Within ML-r²SCAN+rVV10 with HSE06 band edges, Cl on S's site in CsGdTe2PS5 (Pnma) (in the growth that favours it most) (remark: further charges may be stable) is found to have a defect formation energy at mid-gap of 0.98 eV.
Within ML-r²SCAN with HSE06 band edges, the boron vacancy (VB) in triclinic Mg2B2O5 (under the most favorable growth conditions for the defect) (remark: further charges may be stable) is found to have a defect formation energy at mid-gap of 2.98 eV.
The sulfur vacancy (VS) in In3AsSe2S (Cm) (under the most favorable growth conditions for the defect) was studied in ML-r²SCAN+rVV10 with HSE06 band edges (remark: further charges may be stable), where its defect formation energy at mid-gap equals 0.94 eV.
Within ML-r²SCAN with HSE06 band edges, Cl on O's site in ZnMo2O7 (P21) (in the growth that favours it most) (remark: further charges may be stable) is found to have a defect formation energy at mid-gap of 0.77 eV.
An interstitial hydrogen atom (H_{i}) in Si4TeSe7 (P2) (under the most favorable growth conditions for the defect) was studied in ML-r²SCAN with HSE06 band edges (remark: further charges may be stable), where its defect formation energy at mid-gap equals 1.50 eV.
Within an ML model of the study of a defect (r²SCAN, against HSE06's band edges), nitrogen incorporated on the oxygen sublattice (NO) in stibiocolumbite (NbSbO4) (remark: further charges may be stable) is found to have an E_form (mid-gap Fermi level, growth conditions favoring the defect) of 2.21 eV.
Strontium incorporated on the silver sublattice (SrAg) in AgCuAl2Te4 (I-42m) (under the most favorable growth conditions for the defect) was studied in ML-r²SCAN+rVV10 with HSE06 band edges (remark: further charges may be stable), where its defect formation energy at mid-gap equals 2.34 eV.
Within ML-r²SCAN with HSE06 band edges, a lanthanum-on-lithium antisite defect (LaLi) in LaLiS2 (P2_1/c) (under the most favorable growth conditions for the defect) (remark: further charges may be stable) is found to have a defect formation energy at mid-gap of 0.31 eV.
Within an ML model of the study of a defect (r²SCAN, against HSE06's band edges), Sn on Bi's site in SrBi2Ta2O9 (Cmc21) (remark: further charges may be stable) is found to have an E_form (mid-gap Fermi level, growth conditions favoring the defect) of 1.08 eV.
Interstitial Rh in MgGaON (Pca21) was studied in an ML model of the study of a defect (r²SCAN, against HSE06's band edges) (remark: further charges may be stable), where its E_form (mid-gap Fermi level, growth conditions favoring the defect) equals 6.15 eV.
An interstitial arsenic atom (As_{i}) in Zn2Ta2O7 (Fd-3m) was studied in an ML model of the study of a defect (r²SCAN, against HSE06's band edges) (remark: further charges may be stable), where its E_form (mid-gap Fermi level, growth conditions favoring the defect) equals 1.31 eV.
The oxygen vacancy (VO) in PaGeSbO6 (P6_422) (under the most favorable growth conditions for the defect) was studied in ML-r²SCAN with HSE06 band edges (remark: further charges may be stable), where its defect formation energy at mid-gap equals 1.74 eV.